Sr-terminated SrVO3(001) covered by Pt(001)
functional: ML-r2SCAN+rVV10
remark: this method failed a lab check
work of adhesion (at most twice the metal's surface energy): 1.64 J/m²

Ta2O5(100) covered by W(110)
functional: ML-r2SCAN+rVV10
remark: this method failed a lab check
work of adhesion (at most twice the metal's surface energy): 1.97 J/m²

Pt3Sn(111) on YOF(0001) (rhombohedral oxyfluoride structure)
functional: ML-r2SCAN+rVV10
remark: this method failed a lab check
work of adhesion (at most twice the metal's surface energy): 0.461 J/m²

tetragonal zirconia-type ZrO2(101) covered by Na(110)
functional: ML-r2SCAN+rVV10
remark: this method failed a lab check
work of adhesion (at most twice the metal's surface energy): 0.497 J/m²

Rh(111) on Ta-ended TaN(10−11) (tungsten carbide structure)
functional: ML-r2SCAN+rVV10
remark: this method failed a lab check
work of adhesion (at most twice the metal's surface energy): 5.4 J/m²

WO2(100) covered by Pt(001)
functional: ML-r2SCAN+rVV10
remark: this method failed a lab check
work of adhesion (at most twice the metal's surface energy): 2.19 J/m²

NiGe(111) covered by Ru(0001)
functional: ML-r2SCAN+rVV10
remark: this method failed a lab check
work of adhesion (at most twice the metal's surface energy): 3.71 J/m²

baddeleyite-type HfO2(001) covered by TiN(001)
functional: ML-r2SCAN+rVV10
remark: this method failed a lab check
work of adhesion (at most twice the metal's surface energy): 1.30 J/m²

Bi2O3(−101) covered by RuAl(110)
functional: ML-r2SCAN+rVV10
remark: this method failed a lab check
work of adhesion (at most twice the metal's surface energy): 1.19 J/m²

Ru(0001) on Ti-ended Ti5Si3(10−11) (Mn5Si3 structure)
functional: ML-r2SCAN+rVV10
remark: this method failed a lab check
work of adhesion (at most twice the metal's surface energy): 4.67 J/m²

Ir(111) on ZrN(001) (rock salt structure)
functional: ML-r2SCAN+rVV10
remark: this method failed a lab check
work of adhesion (at most twice the metal's surface energy): 3.90 J/m²

Pd(001) on NbO(110) (niobium monoxide structure)
functional: ML-r2SCAN+rVV10
remark: this method failed a lab check
work of adhesion (at most twice the metal's surface energy): 3.67 J/m²